Estimates, from a fitted model

Columns: ML-estimated highest zone-centre phonon frequency [cm^-1]; ML-estimated melting point T_m [kelvin]; ML-estimated θ_D [K]; ML-estimated volume per atom [Å³]
Ba0.2Sr0.8F2 320 1600 351 16.88
Ba2OsS6Zn 412 1300 235 23.1
Zn0.1Ni0.9GeF6 665 1000 409 11.85
Rb3PrF6 409 1300 220 21.4
Mn0.2Zn0.8Se 238 1500 251 23.3
K6Sr4Si2Ni3Se14 427 1200 198 27.5
Ba0.56Sr0.44MoO4 899 1700 314 15.57
SnSiO3 908 1100 361 14.83
BaSb2Te4 163 960 158 34.9
LaSb5S12 388 930 229 24.5
ReAgS4 474 1000 201 19.81
HgAl2Te4 336 1100 182 31.3
Bi2Se1.93Te1.07 160 940 174 30.2
Ta0.96Sb0.04TlGe3O9 [P-6c2, hexagonal] 994 1500 335 15.63
Nd4Mg2SRu4O15 779 1700 436 12.47
Ca0.9Eu0.1O6 1354 590 289 14.76
SnCdAg2Te4 184 920 156 32.6
Sr2Fe0.38Ni0.62TeO6 755 1800 410 12.45
IrPO4 [Imma, orthorhombic] 1115 1300 390 11.98
SrCuC 1029 1300 302 19.60
LaMoIO4 862 1500 255 18.59
Pb0.17S0.83Te 315 670 164 28.4
CaPrFeO4 672 1900 473 12.85
Li2CuPtO4 642 1300 371 9.71
Nb0.6Ta3.4C2.68 682 3400 474 12.59
dysprosium indate 623 2300 406 13.99
PN3O6 2124 360 249 14.13
Na2YZrH9 1565 940 461 10.80
BiCuF14SnTa 750 720 230 14.82